A machine-learned model estimated all of the following values to approximate the stated functional; they are not calculations or measurements. Some random noise has been added.

If surrogate r²SCAN is used for Mg substituting for Si placed at the Ir-on-Si(110) interface (remark: an idealized interface), the resulting dopant segregation energy is -3.8 eV.
In surrogate r²SCAN, the interfacial segregation energy (energy at the preferred interface site, taking the semiconductor interior as zero) associated with VGe2 on Si(110) with an extra Fe atom between lattice sites at the interface (remark: an idealized interface) is about -2.6 eV.
What does surrogate r²SCAN give for the best-site segregation energy (interface minus semiconductor interior) of C occupying one Si site placed at the Ti-on-Si(100) interface (remark: an idealized interface)? -1.05 eV.
Density functional theory with surrogate r²SCAN puts the segregation energy per dopant atom for an interstitial Au atom sitting between the LaRh3 film and the Si(111) surface (remark: an idealized interface) at -2.6 eV.
When a single Se atom replacing Ge at the Ge(100) face beneath a layer of amorphous Lu2O3 (remark: an idealized interface; a learned potential made the glass) is treated with surrogate r²SCAN, the interfacial segregation energy (energy at the preferred interface site, taking the semiconductor interior as zero) is about -1.3 eV.
The dopant segregation energy that surrogate r²SCAN assigns to an interstitial O atom where Pt3Pb (relaxed from COD 1523554) meets Si(100) (remark: an idealized interface) is about -0.90 eV.
According to surrogate r²SCAN, the bulk-to-interface segregation energy for an extra Fe atom between lattice sites at the boundary between SiGe(110) and a film of Ru2Si (remark: an idealized interface) equals -1.5 eV.
This section concerns an interstitial Au atom in the interfacial region of TiGe2 (C54)/Ge(111) (remark: an idealized interface), whose solute segregation energy (energy with the dopant at its preferred interface site less that with it in the semiconductor) in surrogate r²SCAN is about -1.9 eV.
If you need the bulk-to-interface transfer energy (dopant energy at the best interface site minus that in the semiconductor) for the N_i defect at the interface between Sr5Ge3 and Si(110) (remark: an idealized interface), surrogate r²SCAN gives -2.6 eV.
For Zn at a site normally held by Si at the interface of Si(110) with an overlayer of YGe (CrB type) (remark: an idealized interface), the interfacial segregation energy (energy at the preferred interface site, taking the semiconductor interior as zero) at the surrogate r²SCAN level of theory is about -1.80 eV.
Going by surrogate r²SCAN, the segregation energy (minimum dopant energy over interface sites minus its energy within the semiconductor) for an interface between YAu and Si(110) containing an interstitial F atom (remark: an idealized interface) should be about -1.7 eV.
